{"compound": "NiSi2/β-Ga2O3 (100) interface", "method": "ML-r²SCAN", "interface energy [J/m^2]": 0.50}
{"compound": "AlCu5Pd4", "space_group": "P4/mmm, #123", "method": "ML-r²SCAN", "bulk elastic modulus [GPa]": 171}
{"compound": "Ca3GeO4", "space_group": "Pmm2, #25", "method": "ML-r2SCAN+rVV10", "CBM effective mass [m₀]": 0.55}
{"compound": "a-Ge-Mg-O (cation ratio Ge:Mg = 90:10)", "method": "ML-HSE06", "remark": "a learned potential made the glass", "estimated gap with tail states [eV]": 4.56}